Estimates for ideal, clean interfaces

[ML-predicted r2SCAN+rVV10] rhombohedral CrCl₃(0001) covered by cubic Laves phase YPt₂(111) (remark: this method failed a lab check: work of separation): work of interfacial separation = 0.72 J m-2
[ML-predicted r2SCAN+rVV10] cubic LuMg(111) covered by hexagonal Re(101̄0): work of interfacial separation = 4.01 J m-2
[ML-predicted r2SCAN+rVV10] cubic RuAl(110) covered by orthorhombic TiGe₂(111): work of interfacial separation = 3.25 J m-2
[ML-predicted r2SCAN+rVV10] tetragonal Ba₂SnO₄(001) covered by tetragonal Cs₂HgO₂(001): work of interfacial separation = 0.53 J m-2
[ML-predicted r2SCAN+rVV10] hexagonal SrCuAs(0001) covered by hexagonal YGa₂(101̄1) (remark: this method failed a lab check: work of separation): work of interfacial separation = 0.84 J m-2
[ML-predicted r2SCAN+rVV10] rhombohedral AgScO₂(011̄2) covered by cubic AgBr(100): work of interfacial separation = 0.63 J m-2
[ML-predicted r2SCAN+rVV10] cubic Mo₃Ge(100) covered by orthorhombic perovskite SrRuO₃(010): work of interfacial separation = 3.81 J m-2
[ML-predicted r2SCAN+rVV10] Ibam Ti6Ge5(011) on Fm-3m Au(110): work of interfacial separation = 3.35 J m-2
[ML-predicted r2SCAN+rVV10] tetragonal SrWO₄(001) covered by monoclinic ZrSe₃(101): work of interfacial separation = 0.43 J m-2
[ML-predicted r2SCAN+rVV10] Ccce AuSn4(010) on Pm-3m CuAu3(100): work of interfacial separation = 1.88 J m-2
[ML-predicted r2SCAN+rVV10] P6/mmm TiB2(0001) on F-43m TbNiSb(100) (remark: this method failed a lab check: work of separation): work of interfacial separation = 3.29 J m-2
[ML-predicted r2SCAN+rVV10] C2/c LaNbO4(22-1) on Pmn21 Ag3AsS4(010): work of interfacial separation = 0.74 J m-2
[ML-predicted r2SCAN+rVV10] P42/mnm CrO2(101) on R-3m RbLuSe2(10-11) (remark: this method failed a lab check: work of separation): work of interfacial separation = 0.62 J m-2
[ML-predicted r2SCAN+rVV10] I41/amd Sn(100) on P4/mmm CuAu(101): work of interfacial separation = 1.75 J m-2
[ML-predicted r2SCAN+rVV10] Im-3m Cr(111) on P63/mmc PtSn(10-10): work of interfacial separation = 3.23 J m-2
[ML-predicted r2SCAN+rVV10] tetragonal PbTiO₃(210) covered by rhombohedral KSmS₂(101̄4): work of interfacial separation = 1.28 J m-2
[ML-predicted r2SCAN+rVV10] P4/mbm Hf3Ge2(110) on Pm-3n Nb3Ge(110): work of interfacial separation = 4.42 J m-2
[ML-predicted r2SCAN+rVV10] orthorhombic GeAsSe(001) covered by monoclinic TaON(100): work of interfacial separation = 0.33 J m-2
[ML-predicted r2SCAN+rVV10] tetragonal Zr₃GeO₈(001) covered by rhombohedral BaNiF₆(101̄0): work of interfacial separation = 0.55 J m-2
[ML-predicted r2SCAN+rVV10] Bi(0001) on Sr-ended SrMoO3(001) (cubic perovskite structure) (remark: this method has passed no lab check, and failed one on pairs that react): work of separation (WoS) = 0.71 J m-2
[ML-predicted r2SCAN+rVV10] R-3m YOF(0001) on Fm-3m Na2S(110): work of interfacial separation = 0.42 J m-2
[ML-predicted r2SCAN+rVV10] cubic BaO(100) covered by cubic BaZrO₃(100): work of interfacial separation = 1.43 J m-2
[ML-predicted r2SCAN+rVV10] cubic InAs(100) covered by hexagonal V₂AlC(0001) (remark: this method failed a lab check: work of separation): work of interfacial separation = 3.1 J m-2
[ML-predicted r2SCAN+rVV10] tetragonal Zr₂Si(001) covered by monoclinic TaAs₂(201̄): work of interfacial separation = 3.58 J m-2